Estimated by a model fitted to DFT

formula, theory, ideal work of separation (W_sep) [J/m²]
ZrCl2(0001) [R3m] covered by ZrSiO4(100) [I41/amd], surrogate r2SCAN+rVV10, 0.33